Calculated results with some random noise added

When the Sc_Al substitutional defect and Sc occupying one Al site on neighbouring sites in wurtzite AlN is calculated with approximate HSE06, the 0/-1 level relative to the VBM is 4.98 eV.